Machine-learning estimates, not calculations

crystal	space group	case	method	remark	result
2H-MoS2	-	C_S-O_i pair	ML-estimated HSE06	shallow levels aren't counted	0/-1 charge-state transition energy above the VBM 0.95 eV
wurtzite AlN	P63mc	Re on Al's site next to S on N's site	ML-predicted HSE06	shallow levels aren't counted	transition level above valence band (0/-1) 5.3 eV
monoclinic HfO2	P21/c	Sc-on-Hf substitution and the Ni interstitial side by side	surrogate HSE06	shallow levels aren't counted	thermodynamic +2/+1 level above the valence band 1.37 eV
ZnTe	F-43m	Hf occupying one Zn site as a nearest neighbour of one Mg atom in place of a host Zn atom	ML-estimated HSE06	shallow levels aren't counted	+2/0 level relative to the VBM 1.45 eV
anatase TiO2	-	Zr atom occupying a Ti site beside Cl substituting for O	ML-predicted HSE06	shallow levels aren't counted	ε(+7/+3) above the valence band maximum 0.77 eV
α-GaN	-	F on N's site next to interstitial Li	surrogate HSE06	shallow levels aren't counted	transition level above valence band (+3/+1) 1.96 eV
wurtzite BeO	-	P_O-Cu_i complex	estimated HSE06	shallow levels aren't counted	thermodynamic 0/-2 level above the valence band 8.21 eV
hexagonal GeO2	-	sulfur on the oxygen site beside gallium replacing a germanium atom	ML-HSE06	shallow levels aren't counted	+3/+1 thermodynamic level (from VBM) 1.31 eV
litharge-type SnO	-	nearest-neighbour pair of Cd at a site normally held by Sn and the F-on-O substitution	ML-predicted HSE06	shallow levels aren't counted	energy of the +1/-1 transition above the valence band top 0.17 eV
h-BN	-	Nb substituting for B as a nearest neighbour of one Be atom in an interstitial position	estimated HSE06	shallow levels aren't counted	transition level above valence band (-1/-2) 5.4 eV
sinoite (Si2N2O)	-	Hf substituting for Si immediately neighbouring a vacancy left by a missing N atom	ML-predicted HSE06	shallow levels aren't counted	transition level above valence band (+3/+1) 0.31 eV
monoclinic ZrO2	-	Se on the O site next to a Mn_i interstitial	surrogate HSE06	shallow levels aren't counted	+2/+1 ionization level above the VBM 2.68 eV
c-In2O3	-	N at a site normally held by O with an extra Be atom between lattice sites as its nearest neighbour	estimated HSE06	shallow levels aren't counted	+5/+4 charge-state transition energy above the VBM 0.67 eV
zinc-blende GaAs	-	substitutional Cu on the Ga sublattice paired with substitutional Hf on the Ga sublattice	surrogate HSE06	shallow levels aren't counted	0/-1 thermodynamic level (from VBM) 0.23 eV
HfZrO4	Pc	nearest-neighbour configuration of one Li atom in place of a host Hf atom and Cu substituting for Zr, an ordered alloy	ML-predicted HSE06	shallow levels aren't counted	E(-1/-2) − E_VBM 1.34 eV
beta-Ga2O3	-	Al_Ga-Fe_Ga pair	surrogate HSE06	shallow levels aren't counted	+1/0 thermodynamic level (from VBM) 0.67 eV